Crystal  Space group  System  Method  Remark  Result
Sc4C3  I-43d  magnesium at the scandium position (Mg_Sc), growth conditions most conducive to defect formation  ML-r²SCAN with HSE06 band edges  further charges may be stable  midgap formation energy 0.54 eV
Mg5Te3Se2  I-4m2  aluminum at the magnesium position (Al_Mg), growth conditions most conducive to defect formation  ML-r²SCAN with HSE06 band edges  further charges may be stable  midgap formation energy -0.08 eV
Ba2Li2S3  C2/m  interstitial hydrogen (H_i)  an ML model of the study of a defect (r²SCAN+rVV10, against HSE06's band edges)  further charges may be stable  ΔHf of the defect at EF = E_VBM + Eg/2 in its most favorable growth limit 1.28 eV
AgZnGaTe3  Cm  calcium at the zinc position (Ca_Zn), growth conditions most conducive to defect formation  ML-r²SCAN+rVV10 with HSE06 band edges  further charges may be stable  midgap formation energy 1.21 eV
BaV2TeO8  P21/c  Co on V's site, in the growth that favours it most  ML-r²SCAN with HSE06 band edges  further charges may be stable  midgap formation energy 1.88 eV
AgFe2InTe4  I-42m  promethium at the silver position (Pm_Ag), growth conditions most conducive to defect formation  ML-r²SCAN+rVV10 with HSE06 band edges  further charges may be stable  midgap formation energy 2.61 eV
Hf10ThZrN16  I4/mmm  N on Hf's site, in the growth that favours it most  ML-r²SCAN with HSE06 band edges  further charges may be stable  midgap formation energy 6.88 eV
CaCuTeF  P4/nmm  Cu vacancy, in the growth that favours it most  ML-r²SCAN with HSE06 band edges  further charges may be stable  midgap formation energy -0.79 eV
Ag2MgSiS4  Pc  magnesium-on-silicon antisite (Mg_Si), growth conditions most conducive to defect formation  ML-r²SCAN with HSE06 band edges  further charges may be stable  midgap formation energy 1.33 eV
kesterite copper magnesium tin selenide  -  iodine at the selenium position (I_Se), growth conditions most conducive to defect formation  ML-r²SCAN with HSE06 band edges  further charges may be stable  midgap formation energy 1.04 eV
MgGeO3  Cmcm  Cl on O's site, in the growth that favours it most  ML-r²SCAN with HSE06 band edges  further charges may be stable  midgap formation energy 2.47 eV
ZrPbO4  R3m  Y on Zr's site  an ML model of the study of a defect (r²SCAN, against HSE06's band edges, with one trapped carrier's self-interaction removed)  further charges may be stable  ΔHf of the defect at EF = E_VBM + Eg/2 in its most favorable growth limit 1.44 eV
lanthanum orthoniobate  C2/c  hafnium at the niobium position (Hf_Nb), growth conditions most conducive to defect formation  ML-r²SCAN with HSE06 band edges  further charges may be stable  midgap formation energy -0.54 eV
ZnSb2  I4122  interstitial Na  an ML model of the study of a defect (r²SCAN+rVV10, against HSE06's band edges)  further charges may be stable  ΔHf of the defect at EF = E_VBM + Eg/2 in its most favorable growth limit 0.52 eV
Ag5Al25Se2S38  C2  interstitial hydrogen (H_i)  an ML model of the study of a defect (r²SCAN, against HSE06's band edges)  further charges may be stable  ΔHf of the defect at EF = E_VBM + Eg/2 in its most favorable growth limit 1.43 eV
MgTlIn2SbTe3  R3m  antimony-on-tellurium antisite (Sb_Te), growth conditions most conducive to defect formation  ML-r²SCAN+rVV10 with HSE06 band edges  further charges may be stable  midgap formation energy 0.18 eV
HgZnSe2  Pna2_1  cobalt at the mercury position (Co_Hg), growth conditions most conducive to defect formation  ML-r²SCAN+rVV10 with HSE06 band edges  further charges may be stable  midgap formation energy 0.21 eV
InAlAs2  I-42d  vanadium at the indium position, growth conditions most conducive to defect formation  ML-r²SCAN+rVV10 with HSE06 band edges  further charges may be stable  midgap formation energy 1.19 eV
Cs2NaGe3As  P2_13  strontium at the cesium position (Sr_Cs), growth conditions most conducive to defect formation  ML-r²SCAN with HSE06 band edges  further charges may be stable  midgap formation energy 0.91 eV
Zr2Pt2AlSb  I-42d  Be on Al's site, in the growth that favours it most  ML-r²SCAN with HSE06 band edges  further charges may be stable  midgap formation energy 1.01 eV
Aurivillius-phase Bi2W2O9  Pbcn  niobium at the tungsten position (Nb_W), growth conditions most conducive to defect formation  ML-r²SCAN with HSE06 band edges  further charges may be stable  midgap formation energy 0.84 eV
Cu4Fe2O5  Pc  interstitial copper (Cu_i)  an ML model of the study of a defect (r²SCAN, against HSE06's band edges)  further charges may be stable  ΔHf of the defect at EF = E_VBM + Eg/2 in its most favorable growth limit 1.04 eV
aluminum orthotantalate  C2/m  molybdenum at the tantalum position (Mo_Ta), growth conditions most conducive to defect formation  ML-r²SCAN with HSE06 band edges  further charges may be stable  midgap formation energy 0.05 eV
CdZnTe2  I-42d  indium at the zinc position (In_Zn)  an ML model of the study of a defect (r²SCAN+rVV10, against HSE06's band edges)  further charges may be stable  ΔHf of the defect at EF = E_VBM + Eg/2 in its most favorable growth limit 0.17 eV
Al4Ga2Sn6O21  P-1  vacancy on the tin sublattice (V_Sn), growth conditions most conducive to defect formation  ML-r²SCAN with HSE06 band edges  further charges may be stable  midgap formation energy 7.31 eV
Mg2Ge3O8  C2/m  nickel at the magnesium position (Ni_Mg), growth conditions most conducive to defect formation  ML-r²SCAN with HSE06 band edges  further charges may be stable  midgap formation energy 0.09 eV
Sr2PO3N  Pnma  lanthanum at the strontium position (La_Sr), growth conditions most conducive to defect formation  ML-r²SCAN with HSE06 band edges  further charges may be stable  midgap formation energy 0.21 eV
Sr11Al14O32  C2  interstitial Al, in the growth that favours it most  ML-r²SCAN with HSE06 band edges  further charges may be stable  midgap formation energy -1.36 eV
Ba2Zr7O16  R-3  Tb on Ba's site, in the growth that favours it most  ML-r²SCAN with HSE06 band edges  further charges may be stable  midgap formation energy -1.62 eV
Zr2SeS3  C2/m  nitrogen at the sulfur position (N_S), growth conditions most conducive to defect formation  ML-r²SCAN+rVV10 with HSE06 band edges  further charges may be stable  midgap formation energy 1.11 eV
GeC  P63mc  Sc on Ge's site  an ML model of the study of a defect (r²SCAN, against HSE06's band edges)  further charges may be stable  ΔHf of the defect at EF = E_VBM + Eg/2 in its most favorable growth limit 2.35 eV
NaLiGeWN4  I-4  sulfur at the nitrogen position (S_N), growth conditions most conducive to defect formation  ML-r²SCAN with HSE06 band edges  further charges may be stable  midgap formation energy 1.97 eV